These calculated values have been blurred a little, so none is exact.

Method: approximate r2SCAN meta-GGA; property: free energy of solute segregation to grain boundaries; structure: Br solute in Ni at 500 K; value: -1.15 eV.
For reference, the approximate r2SCAN meta-GGA free energy of solute segregation to grain boundaries for Ta solute in W at 650 K is 0.03 eV.
Applied to Y solute in W at 800 K, approximate r2SCAN meta-GGA gives the free energy of solute segregation to grain boundaries as -1.9 eV.
We report the approximate r2SCAN meta-GGA free energy of solute segregation to grain boundaries for Au solute in Ru at 900 K as -0.73 eV.
In approximate r2SCAN meta-GGA, the free energy of solute segregation to grain boundaries associated with C solute in Mo at 500 K is -2.3 eV.
Entry for Mn solute in Au at 750 K: approximate r2SCAN meta-GGA free energy of solute segregation to grain boundaries = about 0.0 eV.
System: Sb solute in Ag at 600 K; functional: approximate r2SCAN meta-GGA; free energy of solute segregation to grain boundaries: about -0.1 eV.
According to approximate r2SCAN meta-GGA, the free energy of solute segregation to grain boundaries for H solute in Ti at 750 K equals about -0.1 eV.
The short answer is that the approximate r2SCAN meta-GGA free energy of solute segregation to grain boundaries for Rh solute in Pd at 900 K is about -0.3 eV.
Question: For Hg solute in Cu at 650 K, what is the free energy of solute segregation to grain boundaries in approximate r2SCAN meta-GGA? Answer: -0.77 eV.
Next is Li solute in Au at 500 K, where approximate r2SCAN meta-GGA puts the free energy of solute segregation to grain boundaries at about -0.03 eV.
For Ru solute in Rh at 550 K, we find the approximate r2SCAN meta-GGA free energy of solute segregation to grain boundaries to be 0.15 eV.
The approximate r2SCAN meta-GGA value of the free energy of solute segregation to grain boundaries for Ba solute in Mo at 650 K is -2.32 eV.
The table lists the approximate r2SCAN meta-GGA free energy of solute segregation to grain boundaries for Li solute in Ru at 700 K as -0.5 eV.
In the approximate r2SCAN meta-GGA description of scandium in hexagonal close-packed cobalt at 850 K, the free energy of solute segregation to grain boundaries is about -0.56 eV.
